Rough figures, taken from calculations and perturbed at random

Calculations on Li on Ga's site next to interstitial H in β-Ga2O3 [C2/m] with approximate HSE06 yield a binding energy (positive if they attract) (Li_Ga(0) + H_i(+1) → Li_Ga–H_i(+1)) of 0.73 eV.

With approximate HSE06, we obtain for the C$_{O}$-W$_{Hf}$ associate in hafnium zirconium oxide HfZrO$_{4}$ [Pc] (ordered alloy) a binding energy (positive if they attract) (C_O(-2) + W_Hf(+2) → C_O–W_Hf(0)) of 2.98 eV.

Calculations on N on O's site next to interstitial H in bixbyite In2O3 [Ia-3] with approximate HSE06 yield a binding energy (positive if they attract) (N_O(-1) + H_i(+1) → N_O–H_i(0)) of 1.05 eV.

Calculations on the C$_{i}$-F$_{i}$ associate in 4H-SiC with approximate HSE06 yield a binding energy (positive if they attract) (C_i(-1) + F_i(-1) → C_i–F_i(-2)) of 0.48 eV.

Calculations on the Sn$_{Si}$-Fe$_{i}$ associate in diamond cubic Si [Fd-3m] with approximate HSE06 yield a binding energy (positive if they attract) (between neutral defects) of 0.27 eV.

With approximate HSE06, we obtain for S on P's site next to a vacancy of In in zinc-blende InP [F-43m] (remark: S_P–v_In can rearrange into a lower defect; v_In can rearrange into a lower defect) a binding energy (positive if they attract) (S_P(+1) + v_In(-1) → S_P–v_In(0)) of 0.65 eV.

With approximate HSE06, we obtain for the Hf$_{Si}$-S$_{O}$ associate in alpha-quartz SiO$_{2}$ a binding energy (positive if they attract) (between neutral defects) of 0.36 eV.

Calculations on the Se$_{S}$-Ta$_{Mo}$ associate in molybdenite (MoS$_{2}$) [P6$_{3}$/mmc] with approximate HSE06 yield a binding energy (positive if they attract) (between neutral defects) of -0.08 eV.

With approximate HSE06, we obtain for the In$_{Ga}$-V$_{N}$ associate in wurtzite GaN [P6$_{3}$mc] a binding energy (positive if they attract) (In_Ga(0) + v_N(+3) → In_Ga–v_N(+3)) of -0.32 eV.

Calculations on the S$_{N}$-Sc$_{Al}$ associate in wurtzite AlN [P6$_{3}$mc] with approximate HSE06 yield a binding energy (positive if they attract) (between neutral defects) of 0.44 eV.

With approximate HSE06, we obtain for the C$_{Si}$-H$_{i}$ associate in β-Si$_{3}$N$_{4}$ a binding energy (positive if they attract) (Fermi level at mid-gap) of 0.89 eV.

With approximate HSE06, we obtain for B on Ge's site next to a vacancy of Ge in zinc-blende SiGe [F-43m] (an ordered alloy) (remark: B_Ge–v_Ge(0) can rearrange into a lower defect; v_Ge(0) can rearrange into a lower defect) a binding energy (positive if they attract) (B_Ge(-1) + v_Ge(0) + h⁺ → B_Ge–v_Ge(0)) of 0.49 eV.

With approximate HSE06, we obtain for the C$_{As}$-Si$_{In}$ associate in CuAu-type InGaAs$_{2}$ (ordered alloy) (remark: C_As–Si_In(0) can rearrange into a lower defect) a binding energy (positive if they attract) (between neutral defects) of 0.82 eV.

Calculations on Ge on La's site next to Zr on La's site in hexagonal La2O3 [P-3m1] with approximate HSE06 (remark: Ge_La–Zr_La(0) has rearranged away from the named sites; the host may rearrange around Ge_La–Zr_La(0)) yield a binding energy (positive if they attract) (Ge_La(-1) + Zr_La(+1) → Ge_La–Zr_La(0)) of 0.78 eV.

With approximate HSE06, we obtain for the Se$_{As}$-Si$_{Ga}$ associate in zinc blende GaAs a binding energy (positive if they attract) (Fermi level at mid-gap) of -0.51 eV.

Calculations on the Ga$_{Zn}$-Li$_{Zn}$ associate in indium gallium zinc oxide InGaZnO$_{4}$ [P2/m] (ordered alloy) with approximate HSE06 yield a binding energy (positive if they attract) (Fermi level at the valence band's top) of 0.4 eV.

With approximate HSE06, we obtain for Al on Zr's site next to La on Zr's site in monoclinic ZrO2 [P21/c] (remark: the host may rearrange around Al_Zr–La_Zr(0)) a binding energy (positive if they attract) (between neutral defects) of 1.93 eV.

Calculations on the Ti$_{Al}$-Zr$_{Al}$ associate in α-Al$_{2}$O$_{3}$ with approximate HSE06 yield a binding energy (positive if they attract) (between neutral defects) of 1.03 eV.

Calculations on O on F's site next to a vacancy of Ca in CaF2 [Fm-3m] with approximate HSE06 (remark: the host may rearrange around O_F–v_Ca(-1); O_F–v_Ca can rearrange into a lower defect; the host may rearrange around v_Ca(0)) yield a binding energy (positive if they attract) (between neutral defects) of 1.62 eV.

Calculations on N on O's site next to Ta on Hf's site in HfO2 [Pca21] with approximate HSE06 (remark: the host may rearrange around N_O–Ta_Hf(+6); N_O–Ta_Hf(+6) may not be converged; the host may rearrange around N_O(+5); N_O(+5) may not be converged) yield a binding energy (positive if they attract) (N_O(+5) + Ta_Hf(+1) → N_O–Ta_Hf(+6)) of -0.54 eV.

With approximate HSE06, we obtain for Cl on O's site next to Cl on O's site in Cu2O [Pn-3m] a binding energy (positive if they attract) (Fermi level at mid-gap) of 0.97 eV.

With approximate HSE06, we obtain for the B$_{C}$-O$_{C}$ associate in cubic diamond (C) a binding energy (positive if they attract) (Fermi level at the conduction band's bottom) of 0.28 eV.

With approximate HSE06, we obtain for the C$_{B}$-Mg$_{B}$ associate in BN [F-43m] a binding energy (positive if they attract) (C_B(+1) + Mg_B(0) → C_B–Mg_B(+1)) of 0.39 eV.